Values estimated by a neural network for real and hypothetical materials

formula  symmetry  functional  average speed of sound [km s⁻¹]
AuIr24Ag3Co3Ga  P3m1, no. 156  ML-r2SCAN  2.84
Ga2Ca2SrGe2  Immm, no. 71  ML-r2SCAN  3.35
Mg8YPrCa2  I-43m, no. 217  ML-r2SCAN  3.18
ScNi5As2  Immm  ML-r2SCAN  3.19